These calculated values have been blurred a little, so none is exact

## monoclinic ordered Hf0.5Zr0.5O2 in Pc, Ta substituting for Hf paired with Y substituting for Zr, an ordered alloy
approximate HSE06 results
pair binding energy for Ta_{Hf} (q = +1) + Y_{Zr} (q = -1) → (Ta_{Hf}-Y_{Zr}) (q = 0) (energy released on pairing): 0.62 eV

## corundum (Al2O3), Ca substituting for Al paired with a vacancy on the O sublattice
approximate HSE06 results
pair binding energy for neutral pair from neutral constituents (energy released on pairing): 4.28 eV

## GaN, Ca substituting for Ga paired with a Li interstitial defect
approximate HSE06 results
pair binding energy for neutral pair from neutral constituents (energy released on pairing): 3.24 eV

## 4H-SiC, B substituting for Si paired with vanadium substituting for Si
approximate HSE06 results
trap level E_t − E_v (0/-): 1.37 eV